# ML estimates for known or invented materials

Within ML-r2SCAN+rVV10 and r2SCAN, TlGaSb2S8 (P222) is found to have a highest polar longitudinal frequency of 429 cm-1.
Within ML-r2SCAN, LiRb2Rh3F12 (R-3m) is found to have a predicted least direct gap with spin-orbit coupling of 1.61 eV.
AuFSi (P42/m) was studied in ML-r2SCAN, where its wavelength (dip in reflectance) equals 542 nm.
Hf2Ag2Ga (Cmmm) was studied in ML-r2SCAN, where its colour CIELAB (L*) equals 78.8.